Surrogate-model predictions

formula, method, work of separation [J/m²]
Fm-3m TiC (100)/Im-3m V (111), surrogate r2SCAN+rVV10, 3.8